Surrogate-model predictions for real and hypothetical materials

We ran ML-r2SCAN+rVV10 on As1 Cd8 I4 N2 Sb1 (P-4, tetragonal) and found that its shear modulus of elasticity is 11.9 GPa.
We ran ML-r2SCAN+rVV10 on Ba2 O7 Sr1 Ti2 (I4/mmm, tetragonal) and found that its shear modulus of elasticity is 76 GPa.
When Be1 Mn1 O6 Si2 (C2/c, monoclinic) is calculated with ML-r2SCAN+U, the shear modulus of elasticity is 65 GPa.
When Dy7 Lu7 Mg1 Pd6 Sb9 (P2/m, monoclinic) is calculated with ML-DFT-r2SCAN, the shear modulus of elasticity is 41.0 GPa.
We ran ML-r2SCAN+U on K2ZnU2(C2O4)6·4H2O (P-1) and found that its shear modulus of elasticity is 14.5 GPa.
We ran ML-r2SCAN+rVV10 on Fr4TiSe4 (I-42m) and found that its shear modulus of elasticity is 5.5 GPa.
When C8H8AgIr3O3 (P-1, triclinic) is calculated with ML-r2SCAN+rVV10, the shear modulus of elasticity is 12.1 GPa.
We ran ML-DFT-r2SCAN on TlPd2S2 (Pnma) and found that its shear modulus of elasticity is 15.5 GPa.
When Ir3 Nb1 Ti4 (Pmmm, orthorhombic) is calculated with ML-DFT-r2SCAN, the shear modulus of elasticity is 86 GPa.
We ran ML-DFT-r2SCAN on NaZr3Ti8Mo2O17 (P63/mmc) and found that its shear modulus of elasticity is 83 GPa.
When SrPd2Al9 (P6/mmm) is calculated with ML-DFT (LDA), the shear modulus of elasticity is 39.4 GPa.
We ran ML-DFT-r2SCAN on HfNiMoPt (Pmmm) and found that its shear modulus of elasticity is 99 GPa.
When KCdHfTe2S (Cmcm) is calculated with ML-r2SCAN+rVV10, the shear modulus of elasticity is 19.8 GPa.
When Ba3 Ca1 O8 (Cmmm, orthorhombic) is calculated with ML-r2SCAN+rVV10, the shear modulus of elasticity is 43.8 GPa.
When Ba10Sr4Ir9Pd15 (P1) is calculated with ML-DFT-r2SCAN, the shear modulus of elasticity is 23.7 GPa.
When Rb3 Sn1 Te3 (P21/c, monoclinic) is calculated with ML-r2SCAN+rVV10, the shear modulus of elasticity is 7.2 GPa.
We ran ML-r2SCAN+U on Cd1 Cu1 Mo1 O5 (C2/m, monoclinic) and found that its shear modulus of elasticity is 23.2 GPa.
When Fe1 Lu2 Ru1 (I-43m, cubic) is calculated with ML-DFT-r2SCAN, the shear modulus of elasticity is 40.4 GPa.
We ran ML-r2SCAN+rVV10 on Y2Ge3Se6 (R3m) and found that its shear modulus of elasticity is 19.6 GPa.
We ran ML-DFT-r2SCAN on Ac3 B2 Ga3 O12 (Ia-3d, cubic) and found that its shear modulus of elasticity is 72 GPa.
When Au3 Ga1 (I4/mmm, tetragonal) is calculated with ML-DFT-r2SCAN, the shear modulus of elasticity is 16.8 GPa.
When Pd2PtAl6 (I4/mcm) is calculated with ML-DFT-r2SCAN, the shear modulus of elasticity is 34.5 GPa.
We ran ML-r2SCAN+rVV10 on Ba6 O16 Sb1 V3 (R3m, rhombohedral) and found that its shear modulus of elasticity is 34.1 GPa.
When As3 Ir2 Na1 O12 (R-3c, rhombohedral) is calculated with ML-r2SCAN+rVV10, the shear modulus of elasticity is 44.5 GPa.